Estimated by a model fitted to DFT

Task: estimate the estimated DFT (r2SCAN) result for As migration by the vacancy mechanism in ZrO2 (P42/nmc) (tetragonal, on Zr's site, paired with a vacancy of Zr, charge -3).
Answer: migration barrier 3.17 eV

Task: estimate the surrogate DFT (r2SCAN) result for Nb migration by the vacancy mechanism in Al2O3 (R-3c) (corundum, on Al's site, paired with a vacancy of Al, charge -1).
Answer: migration barrier 2.72 eV

Task: estimate the ML-predicted DFT (r2SCAN) result for interstitial Sn (Sn(i)) diffusion in silicon carbide (SiC) (P63mc) (4H, q=+4).
Answer: migration barrier 3.65 eV